Learned estimates of DFT results for possibly hypothetical materials (not simulated directly).

At the ML-HSE06 + SOC level, the In$_{0.25}$Al$_{0.75}$As$_{0.75}$P$_{0.25}$/GaAs heterojunction, strained to ZnSe (110) (remark: this method failed a lab check) shows a VBO (In$_{0.25}$Al$_{0.75}$As$_{0.75}$P$_{0.25}$ relative to GaAs) of -0.45 eV.
At the ML-HSE06 + SOC level, the Hg$_{0.625}$Mg$_{0.375}$Se$_{0.125}$Te$_{0.875}$/Cd$_{0.375}$Hg$_{0.625}$Te heterojunction, strained to CdTe (001) (remark: this method failed a lab check) shows a VBO (Hg$_{0.625}$Mg$_{0.375}$Se$_{0.125}$Te$_{0.875}$ relative to Hg$_{0.625}$Cd$_{0.375}$Te) of -0.23 eV.
According to ML-HSE06 + SOC, AlAs0.1875P0.8125/GaAs on CdS(110) (remark: this method failed a lab check) has a VBO (AlAs$_{0.1875}$P$_{0.8125}$ relative to GaAs) of -0.79 eV.
At the ML-HSE06 + SOC level, the InP$_{0.3125}$As$_{0.6875}$/CdS$_{0.25}$Se$_{0.625}$Te$_{0.125}$ heterojunction, strained to AlP$_{0.125}$Sb$_{0.875}$ (001) (remark: this method failed a lab check) shows a VBO (InAs$_{0.6875}$P$_{0.3125}$ relative to CdS$_{0.25}$Se$_{0.625}$Te$_{0.125}$) of 0.57 eV.
According to ML-HSE06 + SOC, the In$_{0.5625}$Ga$_{0.4375}$As$_{0.0625}$Sb$_{0.9375}$/CdTe$_{0.625}$S$_{0.375}$ heterojunction, strained to GaSb (001) (remark: this method failed a lab check) has a VBO (In$_{0.5625}$Ga$_{0.4375}$As$_{0.0625}$Sb$_{0.9375}$ relative to CdS$_{0.375}$Te$_{0.625}$) of 0.99 eV.
At the ML-HSE06 + SOC level, the InAs/AlAs$_{0.1875}$P$_{0.0625}$Sb$_{0.75}$ heterojunction, strained to GaSb (001) (remark: this method failed a lab check) shows a VBO (InAs relative to AlAs$_{0.1875}$P$_{0.0625}$Sb$_{0.75}$) of -0.10 eV.
At the ML-HSE06 + SOC level, the Al$_{0.8125}$In$_{0.1875}$Sb/InP heterojunction, strained to CdSe$_{0.3125}$Te$_{0.6875}$ (110) (remark: this method failed a lab check) shows a VBO (In$_{0.1875}$Al$_{0.8125}$Sb relative to InP) of 0.38 eV.
At the ML-HSE06 + SOC level, the Ga$_{0.6875}$In$_{0.3125}$As/In$_{0.4375}$Al$_{0.5}$Ga$_{0.0625}$As heterojunction, strained to InP (001) (remark: this method failed a lab check) shows a VBO (In$_{0.3125}$Ga$_{0.6875}$As relative to In$_{0.4375}$Al$_{0.5}$Ga$_{0.0625}$As) of 0.33 eV.
At the ML-HSE06 + SOC level, the In$_{0.0625}$Al$_{0.625}$Ga$_{0.3125}$N/GaN heterojunction, strained to Cd$_{0.125}$Zn$_{0.875}$O (10$\bar{1}$0) (remark: this method failed a lab check) shows a VBO (In$_{0.0625}$Al$_{0.625}$Ga$_{0.3125}$N relative to GaN) of -0.32 eV.
According to ML-HSE06 + SOC, the Ga$_{0.8125}$In$_{0.1875}$As/Ga$_{0.5}$In$_{0.5}$As heterojunction, strained to InP (001) (remark: this method failed a lab check) has a VBO (In$_{0.1875}$Ga$_{0.8125}$As relative to In$_{0.5}$Ga$_{0.5}$As) of 0.11 eV.
At the ML-HSE06 + SOC level, the AlSb$_{0.1875}$As$_{0.8125}$/Ga$_{0.75}$Al$_{0.25}$Sb heterojunction, strained to InAs (001) (remark: this method failed a lab check) shows a VBO (AlAs$_{0.8125}$Sb$_{0.1875}$ relative to Al$_{0.25}$Ga$_{0.75}$Sb) of -0.61 eV.
According to ML-HSE06 + SOC, the Mg$_{0.9375}$Hg$_{0.0625}$Te/Zn$_{0.25}$Cd$_{0.5625}$Mg$_{0.1875}$Te heterojunction, strained to CdTe (001) (remark: this method failed a lab check) has a VBO (Hg$_{0.0625}$Mg$_{0.9375}$Te relative to Zn$_{0.25}$Cd$_{0.5625}$Mg$_{0.1875}$Te) of -0.50 eV.
At the ML-HSE06 + SOC level, the In$_{0.0625}$Al$_{0.875}$Ga$_{0.0625}$Sb/CdSe heterojunction, strained to Al$_{0.8125}$Ga$_{0.1875}$Sb (001) (remark: this method failed a lab check) shows a VBO (In$_{0.0625}$Al$_{0.875}$Ga$_{0.0625}$Sb relative to CdSe) of 1.14 eV.
According to ML-HSE06 + SOC, the AlSb/Al$_{0.25}$In$_{0.75}$P heterojunction, strained to GaSb (110) (remark: this method failed a lab check) has a VBO (AlSb relative to In$_{0.75}$Al$_{0.25}$P) of 0.54 eV.
At the ML-HSE06 + SOC level, the ZnTe$_{0.9375}$Se$_{0.0625}$/Ga$_{0.25}$Al$_{0.75}$Sb heterojunction, strained to InAs$_{0.75}$P$_{0.25}$ (001) (remark: this method failed a lab check) shows a VBO (ZnSe$_{0.0625}$Te$_{0.9375}$ relative to Al$_{0.75}$Ga$_{0.25}$Sb) of -0.56 eV.
At the ML-HSE06 + SOC level, the Al$_{0.625}$In$_{0.375}$Sb/In$_{0.25}$Al$_{0.1875}$Ga$_{0.5625}$Sb heterojunction, strained to Al$_{0.75}$Ga$_{0.25}$Sb (001) (remark: this method failed a lab check) shows a VBO (In$_{0.375}$Al$_{0.625}$Sb relative to In$_{0.25}$Al$_{0.1875}$Ga$_{0.5625}$Sb) of -0.15 eV.
According to ML-HSE06 + SOC, the Cd$_{0.6875}$Zn$_{0.3125}$Te/MgTe$_{0.875}$Se$_{0.125}$ heterojunction, strained to CdTe (110) (remark: this method failed a lab check) has a VBO (Zn$_{0.3125}$Cd$_{0.6875}$Te relative to MgSe$_{0.125}$Te$_{0.875}$) of 0.73 eV.
According to ML-HSE06 + SOC, the InP$_{0.125}$As$_{0.875}$/AlP heterojunction, strained to In$_{0.5625}$Al$_{0.4375}$P (001) (remark: this method failed a lab check) has a VBO (InAs$_{0.875}$P$_{0.125}$ relative to AlP) of 1.06 eV.
According to ML-HSE06 + SOC, the In$_{0.3125}$Al$_{0.6875}$As$_{0.8125}$P$_{0.1875}$/In$_{0.25}$Ga$_{0.75}$As$_{0.125}$P$_{0.875}$ heterojunction, strained to GaAs (001) (remark: this method failed a lab check) has a VBO (In$_{0.3125}$Al$_{0.6875}$As$_{0.8125}$P$_{0.1875}$ relative to In$_{0.25}$Ga$_{0.75}$As$_{0.125}$P$_{0.875}$) of 0.01 eV.
At the ML-HSE06 + SOC level, the GaAs/GaP$_{0.6875}$As$_{0.3125}$ heterojunction, strained to GaAs (110) (remark: this method failed a lab check) shows a VBO (GaAs relative to GaAs$_{0.3125}$P$_{0.6875}$) of 0.21 eV.
At the ML-HSE06 + SOC level, the Ga$_{0.25}$Al$_{0.75}$N/In$_{0.125}$Al$_{0.5}$Ga$_{0.375}$N heterojunction, strained to GaN (10$\bar{1}$0) (remark: this method failed a lab check) shows a VBO (Al$_{0.75}$Ga$_{0.25}$N relative to In$_{0.125}$Al$_{0.5}$Ga$_{0.375}$N) of -0.23 eV.
According to ML-HSE06 + SOC, the InP$_{0.6875}$As$_{0.3125}$/GaSb heterojunction, strained to In$_{0.8125}$Al$_{0.1875}$P (001) (remark: this method failed a lab check) has a VBO (InAs$_{0.3125}$P$_{0.6875}$ relative to GaSb) of -1.09 eV.
According to ML-HSE06 + SOC, the Cd$_{0.5625}$Hg$_{0.4375}$S/Cd$_{0.375}$Hg$_{0.625}$Te heterojunction, strained to Zn$_{0.125}$Cd$_{0.875}$Se (001) (remark: this method failed a lab check) has a VBO (Hg$_{0.4375}$Cd$_{0.5625}$S relative to Hg$_{0.625}$Cd$_{0.375}$Te) of -1.30 eV.
According to ML-HSE06 + SOC, the Al$_{0.8125}$In$_{0.1875}$P/In$_{0.5}$Al$_{0.1875}$Ga$_{0.3125}$P heterojunction, strained to GaAs (001) (remark: this method failed a lab check) has a VBO (In$_{0.1875}$Al$_{0.8125}$P relative to In$_{0.5}$Al$_{0.1875}$Ga$_{0.3125}$P) of -0.25 eV.
At the ML-HSE06 + SOC level, the In$_{0.4375}$Ga$_{0.5625}$As$_{0.4375}$Sb$_{0.5625}$/AlSb$_{0.8125}$As$_{0.1875}$ heterojunction, strained to GaSb (001) (remark: this method failed a lab check) shows a VBO (In$_{0.4375}$Ga$_{0.5625}$As$_{0.4375}$Sb$_{0.5625}$ relative to AlAs$_{0.1875}$Sb$_{0.8125}$) of 0.32 eV.
According to ML-HSE06 + SOC, the Ga$_{0.125}$Al$_{0.875}$As/Ga$_{0.6875}$Al$_{0.3125}$As heterojunction, strained to GaAs (001) (remark: this method failed a lab check) has a VBO (Al$_{0.875}$Ga$_{0.125}$As relative to Al$_{0.3125}$Ga$_{0.6875}$As) of -0.33 eV.
According to ML-HSE06 + SOC, In0.375Al0.625As0.625P0.375/In0.625Al0.375As on InAs0.1875P0.8125(001) (remark: this method failed a lab check) has a VBO (In$_{0.375}$Al$_{0.625}$As$_{0.625}$P$_{0.375}$ relative to In$_{0.625}$Al$_{0.375}$As) of -0.14 eV.
At the ML-HSE06 + SOC level, the Ge$_{0.96875}$Si$_{0.03125}$/Ge$_{0.21875}$Si$_{0.78125}$ heterojunction, strained to Si$_{0.5}$Ge$_{0.5}$ (001) (remark: this method failed a lab check) shows a VBO (Si$_{0.03125}$Ge$_{0.96875}$ relative to Si$_{0.78125}$Ge$_{0.21875}$) of 0.65 eV.
According to ML-HSE06 + SOC, the Ga$_{0.875}$Al$_{0.125}$P/GaP heterojunction, strained to InP (001) (remark: this method failed a lab check) has a VBO (Al$_{0.125}$Ga$_{0.875}$P relative to GaP) of -0.06 eV.
At the ML-HSE06 + SOC level, the Mg$_{0.5625}$Hg$_{0.4375}$Te/CdTe heterojunction, strained to MgTe (110) (remark: this method failed a lab check) shows a VBO (Hg$_{0.4375}$Mg$_{0.5625}$Te relative to CdTe) of -0.15 eV.
According to ML-HSE06 + SOC, the In$_{0.4375}$Al$_{0.5625}$As$_{0.625}$Sb$_{0.375}$/In$_{0.6875}$Al$_{0.3125}$As$_{0.75}$Sb$_{0.25}$ heterojunction, strained to GaSb (001) (remark: this method failed a lab check) has a VBO (In$_{0.4375}$Al$_{0.5625}$As$_{0.625}$Sb$_{0.375}$ relative to In$_{0.6875}$Al$_{0.3125}$As$_{0.75}$Sb$_{0.25}$) of -0.01 eV.
According to ML-HSE06 + SOC, the Ga$_{0.875}$In$_{0.125}$P/Ga$_{0.875}$Al$_{0.125}$P heterojunction, strained to GaSb (001) (remark: this method failed a lab check) has a VBO (In$_{0.125}$Ga$_{0.875}$P relative to Al$_{0.125}$Ga$_{0.875}$P) of 0.02 eV.